Surrogate-model predictions (not simulated directly)

crystal  theory  interface energy [J/m2]
CaAu5 on top of AlSb (001)  ML-r²SCAN  -0.03